Predictions of a model fitted to DFT for possibly hypothetical materials (not simulated directly)

gallium trichloride (P6₃/m) was studied in ML-r²SCAN+rVV10, where its modulus of rigidity (G) equals 6.9 GPa.
Within ML-DFT (r2SCAN), GaScP₂ (P4̄m2) is found to have an ε(0) of 12.5.
Within ML-r²SCAN+rVV10, Ba₂LiSi₃As₇ (P6̄) is found to have a predicted E_gap of 0.61 eV.
Within ML-r²SCAN+rVV10 with HSE06 band edges, K2NiF4-structured Sr₂TiO₄(001) with an Au(111) overlayer is found to have an n-type Schottky barrier height of 2.09 eV.
Within ML-hybrid DFT (HSE06), Cs₅P₂I₂ (Cmce) is found to have a predicted E_gap of 0.79 eV.
Within an ML model of a dielectric-dependent hybrid + spin-orbit coupling, the junction between SrHf₀.₅Sn₀.₅O₃ and KNbO₃, strained to KTa₀.₇₅Sb₀.₂₅O₃ (001) (remark: this method failed a lab check) is found to have a hole barrier from SrHf₀.₅Sn₀.₅O₃ into KNbO₃ of -0.64 eV.
the junction between AlAs₀.₈₇₅P₀.₁₂₅ and AlAs, strained to Ge (110) was studied in ML-HSE06 + spin-orbit coupling (remark: this method failed a lab check), where its hole barrier from AlAs₀.₈₇₅P₀.₁₂₅ into AlAs equals -0.05 eV.
Within ML-r²SCAN on a learned potential's paths, tellurium hopping between interstitial positions in ordered In₂Te₂.₂₅S₀.₇₅ (F23) (path: the easiest) is found to have a migration barrier of 0.50 eV.
Cs₂Ag₂HgAs₂ (C2/m) was studied in ML-hybrid DFT (HSE06), where its predicted E_gap equals 2.00 eV.
MgAl₃SiAs₅ (C222) was studied in ML-r²SCAN+rVV10, where its bulk modulus B equals 73 GPa.
YScOSe2 (P4/nmm) (temperature: 300) was studied in ML-r²SCAN+rVV10, where its κ_L (avg., isotopically pure, 300 K, r2SCAN-BTE) equals 7.2 W/m·K.
C on O's site in SnO2 (Pbcn) was studied in ML-hybrid DFT (HSE06) (remark: further charges may be stable), where its donor level (+/0) above E_v equals 2.74 eV.
Within ML-r²SCAN+rVV10, the (112̄0) Nb₃Te₄ surface (P6₃/m) is found to have a surface energy per unit area of 0.79 J m-2.
A dilute Ge solute in carbon (P6₃/mmc) was studied in ML-r²SCAN+rVV10, where its solution energy referenced to the solute's elemental chemical potential equals 6.00 eV.
1L GaSe contacted by Ag(111) was studied in ML-r²SCAN+rVV10, where its work of separation without relaxation equals 0.50 J m-2.
Within an ML model of a learned potential, melt-quenched amorphous Ta₂O₅/Al₂O₃-doped SiO₂ (7.1 mol% Ta₂O₅ and 2.2 mol% Al₂O₃) is found to have a density ρ of 2.81 g/cc.
Within ML-hybrid DFT (HSE06), Al4ZnSb4Se4S3 (C222) is found to have a predicted E_gap of 1.08 eV.
Within ML-r²SCAN+rVV10, cubic Bi₁₂GeO₂₀(110) on top of cubic GeTe(110) (remark: this method failed a lab check) is found to have a W_sep of 0.52 J m-2.
Within ML-r²SCAN+rVV10, the (105) Sc₅SbSe₄ surface (Immm) is found to have a surface energy per unit area of 0.64 J m-2.
Within ML-r²SCAN+rVV10 with HSE06 band edges, Sr-ended orthorhombic perovskite-structured SrHfO₃(101) with a Pd(001) overlayer is found to have an n-type Schottky barrier height of 3.11 eV.
SrTiO3/Sr0.5Ca0.5Hf0.25Sn0.75O3 on LaYO3(001) was studied in an ML model of a dielectric-dependent hybrid + spin-orbit coupling (remark: this method failed a lab check), where its electron barrier from SrTiO₃ into Sr₀.₅Ca₀.₅Hf₀.₂₅Sn₀.₇₅O₃ equals 0.82 eV.
Within ML-HSE06 + spin-orbit coupling, the junction between Zn₀.₅Cd₀.₅Se and Zn₀.₃₇₅Cd₀.₂₅Mg₀.₃₇₅Se, strained to InP (001) (remark: this method failed a lab check) is found to have an electron barrier from Zn₀.₅Cd₀.₅Se into Zn₀.₃₇₅Cd₀.₂₅Mg₀.₃₇₅Se of 0.37 eV.
Interstitial lithium in SrZnOSe (R3m) was studied in an ML model of the study of a defect (r²SCAN, against HSE06's band edges) (remark: further charges may be stable), where its defect formation energy at mid-gap under the most favorable growth conditions equals 0.46 eV.
Within ML-RPBE, the (100) Hf₆GaSn surface (Pm3̄) is found to have a ΔE_S (RPBE) of -3.37 eV.
Within ML-hybrid DFT (HSE06), Sr₂TiNbO₆ (P4/mmm) is found to have a predicted E_gap of 0.00 eV.
Within ML-DFT (r2SCAN), RbBrCl₆ (C2/m) (remark: without LO-TO splitting) is found to have a highest Γ-point phonon frequency of 335 cm^-1.
the NiSi/ZnTe(001) interface was studied in ML-DFT (r2SCAN), where its interfacial energy equals 1.44 J m-2.
melt-quenched amorphous Al₂O₃-Ta₂O₅-Sc₂O₃ (39 mol% Ta₂O₅ and 9 mol% Sc₂O₃, balance Al₂O₃) was studied in an ML model of a learned potential, where its density ρ equals 5.24 g/cc.
Within ML-DFT (r2SCAN), tin tungstate (Fmm2) is found to have a modulus of rigidity (G) of 41.3 GPa.
Within ML-r²SCAN+rVV10, Y₆Cd₄Te₉SeS₃ (C2/c) (remark: without LO-TO splitting) is found to have a highest Γ-point phonon frequency of 292 cm^-1.
Within ML-HSE06 + spin-orbit coupling, In0.625Ga0.375P/In0.5Ga0.5P on GaAs(110) (remark: this method failed a lab check) is found to have an electron barrier from In₀.₆₂₅Ga₀.₃₇₅P into In₀.₅Ga₀.₅P of 0.11 eV.
WSi2 on 6H-SiC(000-1) was studied in ML-DFT (r2SCAN), where its interfacial energy equals 2.47 J m-2.